Calculated results with some random noise added

Task: estimate the approximate r2SCAN result for Mo migration by the interstitial mechanism in SiC (F-43m) (3C, charge 0).
Answer: energy barrier for diffusion (excluding formation) (in all three dimensions) 1.88 eV